Calculated results with some random noise added

We ran approximate HSE06 on Ta at a Hf site beside Mg on the Hf site in m-HfO2 (remark: the host may rearrange around Mg_Hf–Ta_Hf(+1); the host may rearrange around Mg_Hf(+2)) and found that its Fermi-level-dependent binding energy at the host's own trapped hole's level is -0.69 eV.

We ran approximate HSE06 on C on O's site next to Ge on Al's site in alpha-Al2O3 in R-3c (remark: C_O–Ge_Al(+5) may not be converged; C_O(+4) may not be converged) and found that its charge-conserving binding energy for C_O(+4) + Ge_Al(+1) → C_O–Ge_Al(+5) is -1.42 eV.